(20-1)-oriented Ra3Al9As9Ru4 surface [C2]
functional: ML-r2SCAN
work function φ: 3.76 eV

amorphous Si75Mg25 oxynitride with 39% N
functional: ML-r2SCAN+rVV10
remark: a learned potential made the glass
ΔE_f: -2.18 eV per atom

Ti-Mn-Co compound Ti2MnCo3 [R-3m]
functional: ML-r2SCAN
plasma frequency ω_p: 3.29 eV

Hf-Ti-In-Bi compound Hf9Ti6In13Bi15 [C2/m]
functional: ML-r2SCAN+D4
bulk modulus: 70 GPa

SnV2Br6 [P-3m1], (0001) surface
functional: ML-r2SCAN+rVV10
surface energy γ: 0.11 J/m2

C [P63/mmc], dilute O solute on C's site
functional: ML-r2SCAN+rVV10
enthalpy of solution from the pure element: 3.23 eV

Bi3Te4S10Cl5 [C2/m]
functional: ML-r2SCAN+rVV10
hole effective mass: 1.44 mₑ

TiAl3 (101) [I4/mmm]/La2O3 (0001) [P-3m1] contact
functional: ML-r2SCAN+rVV10 with HSE06 band edges
remark: this method failed a lab check
n-type SBH: 1.20 eV

manganese nickel palladium nitride Mn6NiPdN2 [P4/mmm]
functional: ML-r2SCAN
bulk modulus: 141 GPa

magnesium iron tantalum oxide Mg3Fe4Ta6O24 [P-1]
functional: ML-r2SCAN
formation energy from the elements: -2.72 eV per atom

SrGe0.75Hf0.25O3/KTaO3 heterojunction, pseudomorphic on YInO3(001)
functional: an ML model of a dielectric-dependent hybrid+SOC
remark: this method failed a lab check
valence band offset E_v(SrHf0.25Ge0.75O3) − E_v(KTaO3): 0.19 eV

In0.1875Al0.8125P/Hg0.1875Zn0.4375Mg0.375Se on InP(001)
functional: ML-HSE06+SOC
remark: this method failed a lab check
conduction band offset E_c(Hg0.1875Zn0.4375Mg0.375Se) − E_c(In0.1875Al0.8125P): -0.16 eV

GaSb0.125As0.875/Ga0.8125Al0.1875As heterojunction, pseudomorphic on InAs(001)
functional: ML-HSE06+SOC
remark: this method failed a lab check
conduction band offset E_c(Al0.1875Ga0.8125As) − E_c(GaAs0.875Sb0.125): 0.19 eV

Nb-Pt-Zn compound NbPt6Zn [P4/mmm]
functional: ML-r2SCAN
shear modulus μ: 96 GPa

NaClO2 [Cmcm]
functional: ML-r2SCAN
bulk modulus: 30.3 GPa

RuAl(110) on CuAlO2(01−12) (delafossite structure)
functional: ML-r2SCAN+rVV10 with HSE06 band edges
n-type SBH: 1.85 eV

Be3V3In2S9 [Im-3]
functional: ML-HSE06
ion-clamped dielectric constant: 7.24

Ta (100) [Im-3m]/BaCu2S2 (001) [Pnma] contact
functional: ML-r2SCAN+rVV10 with HSE06 band edges
remark: this method failed a lab check
n-type SBH: 1.20 eV

film of YCu5 on In2AsP (001)
functional: ML-r2SCAN with HSE06 band edges
remark: this method failed a lab check
n-type SBH: -0.27 eV

AgGa3As2Te2 [Cmm2]
functional: ML-HSE06
estimated bandgap: 0.60 eV

Ca2MgSb2 [P21/c]
functional: ML-HSE06
ion-clamped dielectric constant: 8.8

tin monosulfide (SnS) [P-6m2], (0001)-oriented surface
functional: ML-r2SCAN
r²SCAN ΔE_ads(N): 1.75 eV

Mg-Rh-Sn compound MgRh3Sn2 [Cmmm], (131)-oriented surface
functional: ML-r2SCAN
work function φ: 4.51 eV

Sr(AsH6)H [P-1]
functional: ML-r2SCAN
hole effective mass: 1.22 mₑ